| compound | space group | theory | colour CIELAB (L*) |
|---|---|---|---|
| La2Au3In | Fmmm | ML-DFT-r2SCAN | 78 |
| RhPd5Zn6 | Cmmm, orthorhombic | ML-DFT-r2SCAN | 79 |
| Ti4As3 | I-43d, cubic | ML-DFT-r2SCAN | 73 |
| Cu3Zn2Ge | Cmmm, orthorhombic | ML-DFT-r2SCAN | 86 |
| ZrSc2AlFeCu | P-3m1, trigonal | ML-DFT-r2SCAN | 76 |
| CaNi | Pnma, orthorhombic | ML-DFT-r2SCAN | 76 |
| NbNi4Ga | C2/m, monoclinic | ML-DFT-r2SCAN | 78 |
| Nb3AsS3 | P63/m, hexagonal | ML-r2SCAN+rVV10 | 69 |
| LaYNiP | Amm2, orthorhombic | ML-DFT-r2SCAN | 73 |
| SrCa2Ru | R-3m, rhombohedral | ML-DFT-r2SCAN | 79 |
| GdY3Co8Si2Au6 | P3, trigonal | ML-DFT-r2SCAN | 79 |
| LaTaV4 | F-43m, cubic | ML-DFT-r2SCAN | 83 |